Within ML-r2SCAN, Ga7AlSb8 [F-43m] is found to have an average LTC at 300 K excluding isotope scattering, from r2SCAN Boltzmann transport calculations of 36 W m⁻¹ K⁻¹.